Machine-learning estimates, not calculations

According to surrogate HSE06, a V_In vacancy beside Li replacing an In atom in CuAu-type InGaAs2 (an ordered alloy) has a binding energy associated with Li_In(-1) + v_In(-1) → Li_In–v_In(-2) of 0.34 eV. According to ML-predicted r2SCAN, Ta_int carrying total charge +1 in wurtzite GaN has an energy barrier for diffusion (excluding formation) of 1.82 eV. At the ML-predicted HSE06 level, In replacing an Al atom beside As on the N site in wurtzite AlN shows a pair binding energy (As_N(+2) + In_Al(0) → As_N–In_Al(+2)) of 0.23 eV. At the ML-estimated r2SCAN level, Fe interstitial in charge state 0 in ZrO2 (tetragonal) shows a migration barrier of 1.46 eV. According to ML-estimated HSE06, interstitial C immediately neighbouring the Nb_Zn substitutional defect in B4 ZnO (remark: shallow levels aren't counted) has a transition level above valence band (+4/+3) of 0.1 eV. At the ML-estimated HSE06 level, Ti migration by the interstitial mechanism in ZrSiO4 [I41/amd] (zircon-type, charge +1) shows a kinetic barrier to long-range diffusion of 0.68 eV. According to surrogate HSE06, Ag replacing a Si atom paired with S substituting for Si in Si-I (remark: shallow levels aren't counted) has a +2/+1 thermodynamic level below the CBM of 1.12 eV. At the ML-predicted HSE06 level, the Be_Sn-Be_Sn pair in rutile SnO2 (remark: shallow levels aren't counted) shows a 0/-1 level, VBM-referenced of 1.37 eV. At the estimated HSE06 level, vanadium diffusing interstitially in cadmium telluride (CdTe) [F-43m] (zinc-blende, q = +1) shows a migration barrier of 0.77 eV. At the ML-estimated HSE06 level, a complex of Al on the Si sublattice and one S atom in place of a host O atom at nearest-neighbour separation in sinoite (Si2N2O) shows a binding energy associated with Al_Si(+1) + S_O(+2) → Al_Si–S_O(+3) of 2.75 eV. According to ML-predicted HSE06, the Lu_Hf-Li_i complex in HfZrO4 [Pc] (an ordered alloy) (remark: shallow levels aren't counted) has a transition level for +1/0 relative to the VBM of 0.46 eV. At the ML-HSE06 level, P substituting for O paired with a single H interstitial at nearest-neighbour distance in hexagonal La2O3 [P-3m1] (remark: shallow levels aren't counted) shows a 0/-2 charge-state transition energy above the VBM of 3.87 eV. According to ML-estimated HSE06, Br on N's site next to Zr on Si's site in β-Si3N4 (remark: shallow levels aren't counted) has a transition level below conduction band (+2/+1) of 2.93 eV. According to ML-estimated HSE06, the C_Si-Cu_i pair in zinc-blende SiGe [F-43m] (an ordered alloy) (remark: shallow levels aren't counted) has a E(+1/0) − E_VBM of 0.83 eV. At the ML-predicted HSE06 level, substitutional P on the O site directly beside one Li atom in place of a host Al atom in sapphire (Al2O3) shows a binding energy (positive if they attract) (Fermi level at the valence band's top) of 4.75 eV. At the surrogate r2SCAN level, Mo in interstitial configuration with charge +1 in GaSb [F-43m] (zinc-blende) shows a migration enthalpy of 0.81 eV.